Values estimated by a neural network (not first-principles results).

Ag₃TeF [No. 14] by ML-HSE06 hybrid DFT → predicted band gap 0.46 eV
a-SiO₂/a-HfO₂ interface with Yb–Sc oxide interlayer (cation ratio 75:25) by ML-r2SCAN meta-GGA (remark: a learned potential made the glass; this method failed a lab check; the HfO2 is largely crystalline) → threshold shift -0.225 V
Y₁₃Mg₄Zn₁₅P₂Pd₅ [No. 25] by ML-r2SCAN meta-GGA → predicted band gap 0.00 eV
KTlB₂At₈ [No. 148] by ML-r²SCAN+rVV10 → hole mass 1.92 m_e